Machine-learning estimates for possibly hypothetical materials (not simulated directly)

tetragonal TiAl3(001) deposited on orthorhombic GdScO3(100) | ML-r²SCAN+rVV10 with HSE06 band edges (remark: this method failed a lab check; 4f levels left out) | hole barrier: 4.33 eV
hexagonal MoC(11-20) deposited on cubic SrO(100) | ML-r²SCAN+rVV10 with HSE06 band edges (remark: this method failed a lab check) | hole barrier: 3.64 eV